Machine-learning estimates, not calculations

Formula, Space group, Case, Method, Result
monoclinic hafnia, P2₁/c, pair made of Hf-site B and O-site F, ML-estimated HSE06, binding energy for B(Hf)′′′ + F(O)• → (B(Hf)–F(O))′′ (positive means attraction) 1.42 eV
ordered Hf₀.₅Zr₀.₅O₂, Pc, "pair made of Hf-site B and Zr-site Zn, ordered alloy phase", ML-predicted HSE06, binding energy for Fermi level at the host's own trapped hole's level (positive means attraction) 1.1 eV
InGaZnO₄ (IGZO), P2/m, "pair made of Ga on the Zn site and In on the Zn site, ordered alloy phase", surrogate HSE06, binding energy for Ga(Zn)• + In(Zn)• → (Ga(Zn)–In(Zn))•• (positive means attraction) -0.37 eV
wurtzite AlN, P63mc, Fe on Al's site next to Na on Al's site, surrogate HSE06, binding energy for neutral pair from neutral constituents (positive means attraction) 0.5 eV